Values estimated by a neural network for possibly hypothetical materials (not simulated directly)

In0.3125Ga0.6875As/In0.5Al0.4375Ga0.0625As on In0.25Al0.75As(001)
functional: ML-HSE06+SOC
remark: this method failed a lab check
electron barrier from the first layer into the second: 0.36 eV

a-Nb2Si2O9/ML tungsten diselenide gate stack
functional: ML-r²SCAN with hybrid band edges
remark: a learned potential made the glass; this method failed a lab check
electron barrier: -0.03 eV

a-W18.6In5.9Si3.7O71.9
functional: ML-r²SCAN
remark: a learned potential made the glass
static dielectric constant: 9.3

Y4Ta12O35S (space group Cm), temperature: 300
functional: ML-r²SCAN
mean lattice thermal conductivity with one isotope of each element at 300 K by the Boltzmann equation in r2SCAN: 3.5 W/(m K)

molybdenum(110) [Im-3m] grown on PtIn2(110) [Fm-3m]
functional: ML-r²SCAN+rVV10
remark: this method failed a lab check
work of separation: 3.11 J/m²

Cd2WOs (space group Fm-3m)
functional: ML-r²SCAN
formation energy: 0.26 eV per atom

Sc3Mg3GaCuAl (space group P-6)
functional: ML-r²SCAN
shear modulus: 43.3 GPa

Sc3AuSe5S2 (space group Cc)
functional: ML-r²SCAN+rVV10
electron effective mass: 0.40 electron masses

In2SiSe (space group I-42d), substitutional N impurity at the Se site (N_Se)
functional: ML-r²SCAN with HSE06 band edges
remark: further charges may be stable
transition level above valence band (0/-1): 0.02 eV

In solute in Ag at 500 K
functional: ML-r²SCAN
free energy of segregation to grain boundaries: -0.13 eV

ZrNi3 (space group Pmmn), (100) surface
functional: ML-r²SCAN+rVV10
work function: 4.46 eV

HgZn4Ti5As10 (space group I-4)
functional: ML-r²SCANh
predicted band gap: 1.00 eV